| Formula | Symmetry | Case | Method | Remark | Result |
|---|---|---|---|---|---|
| a-Y₂O₃-Ta₂O₅-TiO₂ (molar ratio 67:27.2:5.8) | - | - | ML-r2SCAN | a learned potential made the glass | zero-frequency dielectric constant 20 |
| amorphous Bi82Cu18 | - | - | ML-r2SCAN | a learned potential made the glass; the modulus is about 15% above a fully relaxed glass's | Young modulus 30 GPa |
| Zn₂FeSe₆N₆ | Cm | - | ML-r2SCAN+rVV10 | - | formation energy 0.0 eV atom⁻¹ |
| NiAl₂Se₄ | Imma | - | ML-r2SCAN | - | effective mass of electrons 1.0 m₀ |
| antifluorite-structured Na₂O(111) with a Cu₃Au(111) overlayer | - | - | ML-r2SCAN+rVV10 with HSE06 band edges | - | n-SBH 2.6 eV |
| NdGd₂Ag₂Ge₃Ir | R3̄m | (134̄1) surface | ML-r2SCAN+rVV10 | - | surface energy per unit area 1.4 J/m2 |
| MgCoGa | Pmmm | - | ML-r2SCAN | - | estimated electronic band gap 0.0 eV |
| a-HfO₂-Al₂O₃-La₂O₃ (molar ratio 77.3:17.2:5.5) | - | - | ML-r2SCAN+rVV10 | a learned potential made the glass | formation energy E_f -3.6 eV atom⁻¹ |
| P21/m HfS3(001) on Pnma Sr3GeO(010) | - | - | ML-r2SCAN+rVV10 with HSE06 band edges | - | valence band offset of the film with respect to the substrate -1.6 eV |
| ZnIn2SiP4 | I-4 | at 300 K | ML-r2SCAN | - | isotopically pure κ_ph 27 W/(m K) |
| ZnGaON | Pca21 | Cr on Ga's site | ML-r2SCAN with HSE06 band edges | further charges may be stable | (1+/0) thermodynamic transition level above the valence band edge 2.2 eV |
| C₈H₁₄O₆ | P2₁ | - | ML-r2SCAN+rVV10 | - | estimated electronic band gap 5.4 eV |
| amorphous Ni36Te46B18 | - | - | ML-r2SCAN | a learned potential made the glass | mass per unit volume 6.2 g/cm³ |
| GeN₂ | Pa3̄ | Ga at the Ge position | an ML model of the study of a defect (r2SCAN, against HSE06's band edges) | further charges may be stable | mid-gap defect formation energy in the most favourable chemical-potential limit -0.5 eV |
| Li₂Pt(CN)₄ | Pccn | - | ML-r2SCAN | without LO-TO splitting | highest optical phonon frequency at Γ 2320 cm-1 |
| Pnma SrGd2O4(001) on P3221 SiO2(10-11), fit 2 | - | - | ML-r2SCAN+rVV10 with HSE06 band edges | 4f levels left out | valence band offset of the film with respect to the substrate 2.0 eV |
| K₃OsNb₂O₉ | P3̄m1 | - | ML-r2SCAN | - | effective mass of electrons 0.7 m₀ |
| Nb2B3S | P-3m1 | - | ML-r2SCAN | - | estimated electronic band gap 0.0 eV |
| KTaSb₂O₆ | Pmm2 | - | ML-r2SCAN | without LO-TO splitting | highest optical phonon frequency at Γ 859 cm-1 |
| Na₂Ta₄ZnMo₂O₁₈ | R3̄c | - | ML-r2SCAN+rVV10 | - | formation energy -2.6 eV atom⁻¹ |
| BaPr2In2O7 | P42/mnm | - | ML-r2SCAN | - | bulk modulus K 137 GPa |
| Ca₃Sn₆O₁₁ | P3̄m1 | - | ML-r2SCAN | - | bulk modulus K 60 GPa |
| Mg₆Pd₇ | R3̄m | (101̄1) surface | ML-r2SCAN | - | work function Φ 3.8 eV |
| CaNi₄In₈ | R3̄m | - | ML-r2SCAN | - | bulk modulus K 78 GPa |